Estimated by a model fitted to DFT

- Pd7Se4(010) on CaMg2N2(10-11): surrogate r²SCAN+rVV10 (remark: this method failed a lab check: work of separation) work of interfacial separation 1.55 J m⁻²